Neural-network predictions for real and hypothetical materials:

According to ML-r2SCAN shifted to the HSE06 gap, MoKAs (space group P1̄) has a RI at 589 nm (along c) of 3.42.

According to ML-r2SCAN shifted to the HSE06 gap, NaLi2TbAs2 (space group P-3m1) has a RI at 589 nm (along c) of 3.85.

According to ML-r2SCAN shifted to the HSE06 gap, MgTi2O5 (space group Cmc21) has a RI at 589 nm (along c) of 2.18.

At the ML-r2SCAN+rVV10 shifted to the HSE06 gap level, AlNS₂Br₄ (space group Pnma) shows a RI at 589 nm (along c) of 2.14.

According to ML-r2SCAN+rVV10 shifted to the HSE06 gap, C₇H₅Br₂TaO (space group P2₁2₁2₁) has a RI at 589 nm (along c) of 2.07.

At the ML-r2SCAN shifted to the HSE06 gap level, PtKRbF₆ (space group P312) shows a RI at 589 nm (along c) of 1.48.

At the ML-r2SCAN+rVV10 shifted to the HSE06 gap level, TlK₃Cl₆ (space group P2₁/c) shows a RI at 589 nm (along c) of 1.74.

According to ML-r2SCAN shifted to the HSE06 gap, BaS₈ (space group C2/c) has a RI at 589 nm (along c) of 2.44.

According to ML-r2SCAN+rVV10 shifted to the HSE06 gap, PuBeRbTe₃ (space group Cmcm) has a RI at 589 nm (along c) of 2.81.

According to ML-r2SCAN shifted to the HSE06 gap, Cs2Li3BS4 (space group Ibam) has a RI at 589 nm (along c) of 1.99.

At the ML-r2SCAN+U shifted to the HSE06 gap level, V₄OF₁₁ (space group P1̄) shows a RI at 589 nm (along c) of 1.90.

According to ML-r2SCAN shifted to the HSE06 gap, MoZr₃N₆ (space group P2₁) has a RI at 589 nm (along c) of 3.24.

According to ML-r2SCAN shifted to the HSE06 gap, Co₃Be₂MgBaH₁₁ (space group Cm) has a RI at 589 nm (along c) of 3.03.

At the ML-r2SCAN shifted to the HSE06 gap level, CuAgCr₂S₂F₂ (space group P4̄m2) shows a RI at 589 nm (along c) of 2.92.

According to ML-r2SCAN shifted to the HSE06 gap, ZnZrAsN (space group R3̄m) has a RI at 589 nm (along c) of 4.22.

At the ML-r2SCAN shifted to the HSE06 gap level, Sn₂Pt₂TaSc (space group Pmn2₁) shows a RI at 589 nm (along c) of 5.56.

At the ML-r2SCAN+rVV10 shifted to the HSE06 gap level, BeSr₂O₃ (space group Cm) shows a RI at 589 nm (along c) of 1.83.

At the ML-r2SCAN shifted to the HSE06 gap level, GaEuF₆ (space group R3̄) shows a RI at 589 nm (along c) of 1.42.

At the ML-r2SCAN+rVV10 shifted to the HSE06 gap level, PuAgNaSe₃ (space group Cmcm) shows a RI at 589 nm (along c) of 2.76.

According to ML-r2SCAN+rVV10 shifted to the HSE06 gap, GeS2 (space group Fdd2) has a RI at 589 nm (along c) of 2.31.

According to ML-r2SCAN shifted to the HSE06 gap, NaAl(OH)4 (space group P212121) has a RI at 589 nm (along c) of 1.48.

At the ML-r2SCAN+rVV10 shifted to the HSE06 gap level, Ga₂Ca₅Sb₂P₄ (space group P2₁2₁2) shows a RI at 589 nm (along c) of 3.80.

At the ML-r2SCAN shifted to the HSE06 gap level, NiCdO₂ (space group P3m1) shows a RI at 589 nm (along c) of 2.48.

According to ML-r2SCAN shifted to the HSE06 gap + spin-orbit coupling, HfMgY₂Te₆ (space group P3̄1m) has a RI at 589 nm (along c) of 3.69.